Surrogate-model predictions

monoclinic HfO2 in P2_1/c, interstitial nitrogen (N_i) diffusion, 3- charge state by ML-predicted DFT-r2SCAN => migration barrier 2.35 eV